HgZnNb<sub>2</sub>Se<sub>4</sub>S in P2<sub>1</sub>/m, monoclinic; ML-r²SCAN (remark: without LO-TO splitting); highest zone-center phonon: 387 cm⁻¹
amorphous Si<sub>0.54</sub>Al<sub>0.46</sub>O<sub>1.14</sub>N<sub>0.42</sub>; ML-r²SCAN (remark: a learned potential made the glass); formation energy: -2.43 eV/atom